crystal & functional & remark & φ_Bn [eV] \\
\hline
PtSe2 monolayer/Rh(111) & ML-r²SCAN+rVV10 with HSE06 band edges & this method failed a lab check & 1.17 \\
PdS2 monolayer/NbSe2 & ML-r²SCAN+rVV10 with HSE06 band edges & this method failed a lab check & 1.49 \\
ZrS3 monolayer/Zn(0001) & ML-r²SCAN+rVV10 with HSE06 band edges & this method failed a lab check & 0.09 \\
monolayer WSi2N4 on Ta(111) & ML-r²SCAN+rVV10 with HSE06 band edges & this method failed a lab check & 0.15 \\
monolayer MoTe2 on TiS2 & ML-r²SCAN+rVV10 with HSE06 band edges & this method failed a lab check & 1.42 \\
PtTe2 monolayer/In(001) & ML-r²SCAN+rVV10 with HSE06 band edges & this method failed a lab check & 0.67 \\
phosphorene monolayer/TaN(110) & ML-r²SCAN+rVV10 with HSE06 band edges & this method failed a lab check & 0.57 \\
PbI2 monolayer/ZrSiTe & ML-r²SCAN+rVV10 with HSE06 band edges & this method failed a lab check & 0.71 \\
GaS monolayer/PdTe2 & ML-r²SCAN+rVV10 with HSE06 band edges & this method failed a lab check & 1.12 \\
WSSe monolayer (S side down)/Ni(110) & ML-r²SCAN+rVV10 with HSE06 band edges & this method failed a lab check & 0.67 \\
monolayer α-In2Se3 (tetrahedral In down) on Hf(0001) & ML-r²SCAN+rVV10 with HSE06 band edges & this method failed a lab check & 0.55 \\
SnS2 monolayer/AuIn2(111) & ML-r²SCAN+rVV10 with HSE06 band edges & this method failed a lab check & 0.18 \\
PdSe2 monolayer/Os(0001) & ML-r²SCAN+rVV10 with HSE06 band edges & this method failed a lab check & 1.10 \\
phosphorene monolayer/Co(0001) & ML-r²SCAN+rVV10 with HSE06 band edges & this method failed a lab check & 0.57 \\
ZrS2 monolayer/VN(100) & ML-r²SCAN+rVV10 with HSE06 band edges & this method failed a lab check & 0.31 \\
PtTe2 monolayer/ZrTe2 & ML-r²SCAN+rVV10 with HSE06 band edges & this method failed a lab check & 0.88 \\
PdSe2 monolayer/PtTe2 & ML-r²SCAN+rVV10 with HSE06 band edges & this method failed a lab check & 0.77 \\
MoTe2 monolayer/TaSe2 & ML-r²SCAN+rVV10 with HSE06 band edges & this method failed a lab check & 1.37 \\
SnO monolayer/RuO2(110) & ML-r²SCAN+rVV10 with HSE06 band edges & this method failed a lab check & 2.32 \\
GeSe monolayer/Ir(111) & ML-r²SCAN+rVV10 with HSE06 band edges & this method failed a lab check & 0.94 \\
α-In2Se3 monolayer (octahedral In down)/Ta2Se & ML-r²SCAN+rVV10 with HSE06 band edges & this method failed a lab check & -0.44 \\
monolayer MoS2 on Rh(110) & ML-r²SCAN+rVV10 with HSE06 band edges & this method failed a lab check & 0.85 \\
monolayer GeSe on Ir(100) & ML-r²SCAN+rVV10 with HSE06 band edges & this method failed a lab check & 0.72 \\
ZrSe3 monolayer/NbSe2 & ML-r²SCAN+rVV10 with HSE06 band edges & this method failed a lab check & 0.98 \\